{"compound": "Fm-3m MgO (100)/Pm-3m CsPbF3 (110) heterojunction", "method": "ML-r2SCAN+rVV10 with HSE06 band edges", "VBO (film relative to the substrate) [eV]": -0.60}
{"compound": "Sn3S2Br2", "space_group": "No. 12", "method": "ML-optB86b-vdW", "predicted band gap [eV]": 0.87}
{"compound": "Ga4Ba5Sb5", "space_group": "No. 104", "method": "ML-r2SCAN+rVV10", "modulus of rigidity [GPa]": 19.3}
{"compound": "Pd5In3 on InAs(110)", "method": "ML-r2SCAN", "interfacial energy [J/m2]": 0.69}